This document contains no calculations or measurements, only machine-learned estimates of what each named method would give. Some random noise has been added.

This section concerns a layer of Cu(001) on a substrate of rutile-type MgF2(110) with H at 0.54 monolayer coverage sandwiched between them (remark: not checked against measurements), whose relaxed adhesion energy (work per area to split the interface, minimized over which surface keeps the impurity) in ML-predicted r2SCAN is 0.4 J/m².
Turning to the Y(0001)/Mo-ended CuAl2-type Mo2B(001) boundary decorated with S at 5.4 atoms per nm² (remark: this method has passed no lab check, and failed one on pairs that react), the ML-predicted r2SCAN+rVV10 relaxed separation energy per unit area amounts to 2.5 J/m2.
For the relaxed work of separation (cost per unit area of detaching the film, with the impurity on the more favourable face) for a layer of RuAl(110) on a substrate of Sr-ended SrHfO3(101) (orthorhombic perovskite structure) with 1/3 ML of B sandwiched between them (remark: not checked against measurements), the ML-predicted r2SCAN value is 1.8 J/m2.
The ML-predicted r2SCAN result for the film-substrate work of separation (including relaxation, with the impurity remaining on the surface where it is more stable) of a layer of Mo(110) on a substrate of HfO2(111) (baddeleyite structure) with N at 0.71 monolayer coverage sandwiched between them (remark: not checked against measurements) is 0.12 J/m².
Modelling the Bi(0001)/YB6(111) (calcium hexaboride structure) junction incorporating Cl at 1.43 monolayer coverage (remark: not checked against measurements) with ML-predicted r2SCAN, one finds that the relaxed adhesion energy (work per area to split the interface, minimized over which surface keeps the impurity) is about 0.2 J/m2.
System: a film of Ru(0001) on α-cristobalite-type SiO2(101) with C at 0.42 monolayer coverage at the interface (remark: this method failed a lab check: a work of adhesion's change between two substrates); functional: ML-predicted r2SCAN+rVV10; relaxed interfacial work of separation: 0.71 J/m2.
